## Ir(111)/β-gallia-structured Ga2O3(100) interface
ML-r2SCAN+rVV10 with HSE06 band edges results
electron barrier: 0.96 eV

## Zn (Pm-3n), dilute Mn solute
ML-r²SCAN results
heat of solution from its element: 0.13 eV

## Zr(0001)/MoB2(01−12) interface
ML-r2SCAN+rVV10 results
remark: this method failed a lab check
work of separation: 4.62 J/m²

## AlN(11-20)/LiNbO2(0001)
ML-r2SCAN+rVV10 with HSE06 band edges results
valence offset (film less substrate): -4.18 eV

## CuPt6Li2 (20-21) surface (P-31m, #162)
ML-r²SCAN results
work function: 4.86 eV

## Al2ZrY (Fm-3m, #225)
ML-r²SCAN results
plasma frequency: 3.92 eV

## crystalline Cr3Hf electrode on a-HfO2
ML-r²SCAN results
remark: a learned potential made the glass; this method failed a lab check
effective work function: 3.67 eV

## Sn2PrBaS6 (100) surface (Pmc21, #26), from the bulk band edges
ML-r2SCAN+rVV10 results
remark: 4f levels left out
ionization energy: 5.11 eV

## a-GeAsTeS (atomic ratio Ge:As:Te:S = 7:23:29:41)
ML-r2SCAN with HSE06's shift results
remark: a learned potential made the glass; this method failed a lab check
estimated Tauc gap: 1.13 eV

## InYSe3 (R3m, #160), Se_Y, Δμ at the growth limit of lowest defect ΔHf
ML-r2SCAN+rVV10 with HSE06 band edges results
remark: further charges may be stable
formation energy with Fermi level in mid gap: 1.41 eV

## C (P63/mmc), dilute N solute on C's site
ML-r2SCAN+rVV10 results
heat of solution from its element: 1.02 eV

## MgGe2S3 (001) surface (Pnma, #62)
ML-r²SCAN results
ionization energy: 5.24 eV

## C26O36Al2Cl6N2 (P-1, #2)
ML-r2SCAN+rVV10 results
formation energy: -0.89 eV/atom

## GaAlAs2 (P-4m2), Al migration by the interstitial mechanism, charge: 3, path: the easiest
ML-HSE06 on a learned potential's paths results
migration barrier: 1.01 eV

## YOF (R-3m, #166), O_F
ML-DD-RSH-CAM results
remark: further charges may be stable
transition level above valence band (+1/0): 1.49 eV

## a-Ge24.8Mg12.8O62.4
ML-r²SCAN results
remark: a learned potential made the glass
static dielectric constant: 8.6

## BaPtWO6 (P312), (0001) surface, from the bulk band edges
ML-HSE results
ionization energy: 4.13 eV

## Ga2FeS5 (P21, #4)
ML-r2SCAN+rVV10 results
estimated band gap: 0.77 eV

## LaGe in contact with InP(110)
ML-r²SCAN results
interface energy: -0.58 J/m²

## Lu2MgNiO6 (P21/c)
ML-r2SCAN+U results
remark: without LO-TO splitting
highest zone-center phonon frequency: 669 cm-1

## Ag2Bi2NpSe6 (C2/m)
ML-r2SCAN+rVV10 results
mean electron effective mass: 8.3 m_e

## YIF2 (R-3m)
ML-HSE results
estimated band gap: 4.26 eV

## In0.0625Al0.9375As0.6875P0.3125/MgSSe (Se content 18.75%) heterostructure (substrate: In0.1875Al0.8125P(001))
ML-HSE06 + spin-orbit coupling results
remark: this method failed a lab check
electron barrier from the first layer into the second: 0.30 eV

## La2Si2O7 (110) surface (Fd-3m, #227), from the bulk band edges
ML-HSE results
ionization energy: 5.93 eV

## TlHSO4 (P21/m)
ML-HSE results
estimated band gap: 5.90 eV

## Hf3Ge2(100) with an YB6(111) overlayer
ML-r2SCAN+rVV10 results
remark: this method failed a lab check
work of separation: 2.64 J/m²

## GaPdMg2 (10-11) surface (P63/mmc, #194)
ML-r²SCAN results
work function: 3.55 eV

## Hg2Fe4Ti5 (I4/mmm, #139)
ML-r²SCAN results
plasma frequency: 3.14 eV

## Lu2SeO6 (P42/mnm, #136)
ML-r²SCAN results
shear modulus: 89 GPa

## bilayer NiI2 (group 166)
ML-r2SCAN+rVV10 results
remark: this method failed a lab check
work of separation: 0.228 J/m²

## W with K in solid solution (600 K)
ML-r²SCAN results
free energy of segregation to grain boundaries: -2.72 eV

## amorphous Ge23Si14Se46S17
ML-r2SCAN+D3 results
remark: a learned potential made the glass
formation energy: -0.31 eV/atom